# Output of a DFT surrogate for possibly hypothetical materials (not calculations)

With ML-r2SCAN+rVV10, we obtain for HfW2 (100) [Fd-3m]/gallium oxide (100) [C2/m] (remark: this method failed a lab check) a work of separation of 2.66 J/m^2.

With ML-r2SCAN+rVV10, we obtain for Zr5Al3C (10-10) [P63/mcm]/thallium chloride (110) [Pm-3m], lattice match 3 (remark: this method failed a lab check) a work of separation of 1.21 J/m^2.

Calculations on indium germanate (010) [C2/m]/4H silicon carbide (10-10) with ML-r2SCAN+rVV10 (remark: this method failed a lab check) yield a work of separation of 2.74 J/m^2.

With ML-r2SCAN+rVV10, we obtain for zinc germanium phosphide (100) [I-42d]/cadmium selenide (111)A [F-43m] (remark: this method failed a lab check) a work of separation of 1.11 J/m^2.

Calculations on Pnma NiSi(011) on P42/mnm TiO2(101) with ML-r2SCAN+rVV10 (remark: this method failed a lab check) yield a work of separation of 1.56 J/m^2.

Calculations on PtIn2 (111) [Fm-3m]/lanthanum rhodate (110) [Pnma] with ML-r2SCAN+rVV10 (remark: this method failed a lab check) yield a work of separation of 1.84 J/m^2.

With ML-r2SCAN+rVV10, we obtain for bismuth vanadate (11-1) [C2/c]/MgAl2C2 (0001) [P-3m1] (remark: this method failed a lab check) a work of separation of 1.07 J/m^2.

Calculations on HZO (001) [P21] [ferroelectric hafnia (100)]/copper aluminum disulfide (110) [I-42d] with ML-r2SCAN+rVV10 (remark: this method failed a lab check) yield a work of separation of 1.35 J/m^2.

With ML-r2SCAN+rVV10, we obtain for protactinium nitride (110) [Fm-3m]/tetrapalladium sulfide (100) [P-421c] (remark: this method failed a lab check) a work of separation of 4.20 J/m^2.

With ML-r2SCAN+rVV10, we obtain for gold(III) oxide (100) [Fdd2]/cesium peroxide (010) [Immm] (remark: this method failed a lab check) a work of separation of 1.35 J/m^2.

With ML-r2SCAN+rVV10, we obtain for bismuth oxybromide (001) [P4/nmm]/CaCd2N2 (0001) [P-3m1] (remark: this method failed a lab check) a work of separation of 0.40 J/m^2.

Calculations on niobium nitride (10-10) [P-6m2]/barium sulfide (100) [Fm-3m] with ML-r2SCAN+rVV10 (remark: this method failed a lab check) yield a work of separation of 0.57 J/m^2.

Calculations on hafnium carbide (100) [Fm-3m]/AgScSe2 (10-10) [P-3m1] with ML-r2SCAN+rVV10 (remark: this method failed a lab check) yield a work of separation of 0.95 J/m^2.

Calculations on Fm-3m TiN(100) on P-62m CaAgAs(10-10) with ML-r2SCAN+rVV10 (remark: this method failed a lab check) yield a work of separation of 1.21 J/m^2.

Calculations on niobium (100) [Im-3m]/Ta2Se3 (10-1) [P21/m] with ML-r2SCAN+rVV10 (remark: this method failed a lab check) yield a work of separation of 2.04 J/m^2.

With ML-r2SCAN+rVV10, we obtain for SrMg2N2 (0001) [P-3m1]/magnesium aluminate (111) [Fd-3m], lattice match 2 (remark: this method failed a lab check) a work of separation of 2.67 J/m^2.

With ML-r2SCAN+rVV10, we obtain for I41/amd YPO4(110) on Fd-3m C(111) (remark: this method failed a lab check) a work of separation of 1.67 J/m^2.

Calculations on F-43m ZnSe(100) on Pmc21 AlInN2(010) [wurtzite (10-10)] with ML-r2SCAN+rVV10 (remark: this method failed a lab check) yield a work of separation of 1.43 J/m^2.

Calculations on zirconium diselenide (0001) [P-3m1]/silicon (110) [Fd-3m], lattice match 3 with ML-r2SCAN+rVV10 (remark: this method failed a lab check) yield a work of separation of 0.61 J/m^2.

With ML-r2SCAN+rVV10, we obtain for ytterbium (100) [Fm-3m]/tribarium silicate (001) [I4/mcm] (remark: this method failed a lab check) a work of separation of 1.20 J/m^2.

With ML-r2SCAN+rVV10, we obtain for zirconium (0001) [P63/mmc]/AlInAs2 (100) [P-4m2] [zincblende (110)], lattice match 2 (remark: this method failed a lab check) a work of separation of 2.50 J/m^2.

Calculations on R-3m Sr3P2O8(01-12) on I222 Ag2BaSnSe4(001) with ML-r2SCAN+rVV10 (remark: this method failed a lab check) yield a work of separation of 0.58 J/m^2.

Calculations on Ti2GaN (0001) [P63/mmc]/cobalt aluminide (110) [Pm-3m] with ML-r2SCAN+rVV10 (remark: this method failed a lab check) yield a work of separation of 5.01 J/m^2.

With ML-r2SCAN+rVV10, we obtain for molybdenum trioxide (100) [Pnma]/TaRuSb (110) [F-43m] (remark: this method failed a lab check) a work of separation of 1.74 J/m^2.

With ML-r2SCAN+rVV10, we obtain for lanthanum monoselenide (100) [Fm-3m]/selenium (10-10) [P3121] (remark: this method failed a lab check) a work of separation of 1.93 J/m^2.

Calculations on Fm-3m YB12(111) on Fm-3m ZrO2(111) with ML-r2SCAN+rVV10 (remark: this method failed a lab check) yield a work of separation of 1.84 J/m^2.

With ML-r2SCAN+rVV10, we obtain for indium (001) [I4/mmm]/bismuth silicon oxide (100) [I23] (remark: this method failed a lab check) a work of separation of 0.69 J/m^2.

Calculations on ruthenium dioxide (100) [P42/mnm]/zinc orthostannate (001) [Imma] [spinel (100)] with ML-r2SCAN+rVV10 (remark: this method failed a lab check) yield a work of separation of 1.19 J/m^2.

With ML-r2SCAN+rVV10, we obtain for RuGa2 (001) [Fddd]/vanadium tetrasulfide (11-1) [C2/c] (remark: this method failed a lab check) a work of separation of 1.30 J/m^2.

With ML-r2SCAN+rVV10, we obtain for nickel monoaluminide (111) [Pm-3m]/hafnium disilicide (010) [Cmcm] (remark: this method failed a lab check) a work of separation of 3.94 J/m^2.

Calculations on magnesium (0001) [P63/mmc]/Pt2B (0001) [P63/mmc] with ML-r2SCAN+rVV10 (remark: this method failed a lab check) yield a work of separation of 3.30 J/m^2.

With ML-r2SCAN+rVV10, we obtain for PtSb (10-10) [P63/mmc]/scandium monotelluride (10-10) [P63/mmc] (remark: this method failed a lab check) a work of separation of 0.82 J/m^2.